Surrogate-model predictions

ML-r2SCAN meta-GGA predicts that germanium hopping between interstitial positions in rutile SnO2 (q=+2) has a migration barrier of 1.09 eV.
ML-estimated HSE06 hybrid DFT gives a defect pair of boron on the aluminum site and lanthanum on the aluminum site (BAl–LaAl) in sapphire (Al2O3) a binding energy of the complex ((B_Al-La_Al)^•• formed from B_Al^• + La_Al^•, isolated defects minus complex) of 0.76 eV.
ML-estimated HSE06 hybrid DFT gives a vacancy of Ga next to interstitial N in wurtzite GaN (P63mc) (remark: shallow levels aren't counted) a (+/2+) level's depth below the conduction band minimum of 2.47 eV.
ML-HSE06 hybrid DFT predicts that a defect pair of yttrium on the silicon site and the potassium interstitial (Y_Si–K_i) in 4H-SiC (remark: shallow levels aren't counted) has a (0/+) level's depth below the conduction band minimum of 2.72 eV.
ML-HSE06 hybrid DFT gives Lu on Si's site next to interstitial Fe in diamond cubic Si (Fd-3m) (remark: shallow levels aren't counted) a (0/+) level relative to the valence band maximum of 0.44 eV.
surrogate HSE06 hybrid DFT predicts that a defect pair of lutetium on the hafnium site and a vacancy on the hafnium sublattice (LuHf–VHf) in monoclinic HfZrO4 (Pc) (atomically ordered alloy) (remark: shallow levels aren't counted) has a (0/+) level relative to the valence band maximum of 0.74 eV.
ML-predicted HSE06 hybrid DFT predicts that a vacancy of O next to interstitial Co in monoclinic HfO2 (P21/c) has a binding energy of the complex ((V_O-Co_i)′′′ formed from V_O′′ + Co_i′, isolated defects minus complex) of 1.25 eV.
ML-HSE06 hybrid DFT predicts that a defect pair of beryllium on the gallium site and a native oxygen interstitial (Be_Ga–O_i) in monoclinic Ga2O3 has a binding energy of the complex ((Be_Ga-O_i)′ formed from Be_Ga′ + O_i^×, isolated defects minus complex) of 0.56 eV.